Properties predicted by machine learning for materials that may not exist (not simulated directly).

[an ML model of the study of adsorption in HSE06+D4 (starting from r2SCAN's structures)] SrLaFeO4 (I4mm), (110) slab: HSE06-D4 adsorption energy of OH = 0.2 eV
[ML-r2SCAN+rVV10] C2H3K2O5Ge (P21/c), T = 300 K: isotopically pure lattice thermal conductivity = 1.0 W m-1 K-1